Estimates, from a fitted model

# ML-estimated highest optical phonon frequency [cm⁻¹]; ML-estimated volume per atom [Å³ per atom]; ML-estimated shear modulus [GPa]
Sr2Na3C6N6O6F: 1897 12.4 19.6
EuCu6: 250 15.0 36.7
N6Br4O2: 1531 22 4.90
Bi4BrN3O4: 905 16.8 31.9
Fm-3m Br0.679N0.291O0.23V: 686 17.1 34.5
Ni2YSbO6: 714 11.3 82
Al3NiGe4: 337 17.6 46.5
Sn2Tl2Se5: 221 29 12.5
ClF5 (chlorine pentafluoride): 879 15.0 5.1
TeHfO3: 736 15.1 45.4
Al0.12Ga0.38Ni0.05Co0.45P: 453 14.9 72
Pb0.29Ni0.71CO3: 1489 10.4 48.8
V3S5: 429 16.6 45.6
Sr3GdScSeO8: 773 14.7 51
V2K3I9: 241 39 6.1
Cs3FeBr2Cl3: 247 35 7.0
FePMoO7: 1222 13.5 31.1
Ni2Hg: 249 13.5 44.1
K2Tl2CuCl10: 338 28 5.4
Mg2SiS4: 558 19.8 32.6
Rb6Nd2Ag2Ir2O11: 684 17.7 26.1
R-3 TiGeO3: 726 14.0 31.0
YbPSe4: 428 26 14.2
CdFe2Sb2(AsO4)6: 974 13.6 36.0